Ga₃In₁₂AlAs₁₆ (No. 215), interstitial In (Inᵢ) diffusion, ion charge: 3, path: the easiest | ML-r2SCAN+rVV10 on a learned potential's paths | migration barrier 0.83 eV
GdSiBO₅ (No. 144), interstitial B (Bᵢ) diffusion, ion charge: 2, path: the easiest | ML-HSE06 on a learned potential's paths | migration barrier 0.93 eV
Ga₂Mg₂Se₃S₂ (No. 164), interstitial Mg (Mgᵢ) diffusion, ion charge: 1, path: the easiest | ML-r2SCAN+rVV10 on a learned potential's paths | migration barrier 0.87 eV
La2AgSn3 (Fmmm), La migration by the interstitial mechanism, path: the easiest | ML-r2SCAN on a learned potential's paths | migration barrier 0.88 eV
melilite-type CuBa₂Ge₂O₇, interstitial Ba (Baᵢ) diffusion, ion charge: 2, path: the easiest | ML-HSE06 on a learned potential's paths | migration barrier 0.65 eV
V₃ScO₉ (No. 11), interstitial Sc (Scᵢ) diffusion, ion charge: 3, path: the easiest | ML-HSE06 on a learned potential's paths | migration barrier 1.77 eV
AgPd₁₂Zr₃ (No. 123), interstitial Pd (Pdᵢ) diffusion, path: the easiest | ML-r2SCAN on a learned potential's paths | migration barrier 0.33 eV
TiSrO₃ (No. 148), interstitial Sr (Srᵢ) diffusion, ion charge: 2, path: the easiest | ML-r2SCAN on a learned potential's paths | migration barrier 0.76 eV
NbLi₃O₄ (No. 15), V_Li migration, ion charge: 1, path: the easiest | ML-r2SCAN on a learned potential's paths | migration barrier 0.53 eV
TaYO₄ (No. 15), interstitial O (Oᵢ) diffusion, path: the easiest | ML-r2SCAN on a learned potential's paths | migration barrier 0.84 eV
AgIn₂RbSe₄ (No. 82), V_Ag migration, ion charge: 1, path: the easiest | ML-HSE06 on a learned potential's paths | migration barrier 0.75 eV
Be3V2O8 (Cmce), Be migration by the vacancy mechanism, charge: 2, path: the easiest | ML-HSE06 on a learned potential's paths | migration barrier 1.33 eV
InSrPSe (No. 160), V_Sr migration, ion charge: 2, path: the easiest | ML-r2SCAN+rVV10 on a learned potential's paths | migration barrier 0.99 eV
ZnCdO₂ (No. 122), V_Cd migration, ion charge: 2, path: the easiest | ML-HSE06 on a learned potential's paths | migration barrier 0.95 eV
NbFeO₄ (No. 12), V_O migration, ion charge: -2, path: the easiest | ML-r2SCAN on a learned potential's paths | migration barrier 0.74 eV
AlTi₃B₄ (No. 221), V_B migration, path: the easiest | ML-r2SCAN on a learned potential's paths | migration barrier 2.02 eV